Estimated by a model fitted to DFT

Formula, Symmetry, System, Functional, Remark, Triple donor level (+2/+3) above Ev [eV]
wurtzite ZnO, P63mc, Sn on Zn's site next to interstitial Cr, ML-predicted HSE06 hybrid DFT, shallow levels aren't counted, 1.15